Compound, Symmetry, Method, Modulus of rigidity [GPa]
Al4Ge4Pd5, "R3m, No. 160", ML-r²SCAN+rVV10, 36
Ca6OP3, "Cmc21, No. 36", ML-r²SCAN+rVV10, 20
LaPt2Al2, I4/mmm, ML-r2SCAN, 26
Ta-Nb compound Ta10Nb, "C2/m, No. 12", ML-r2SCAN, 62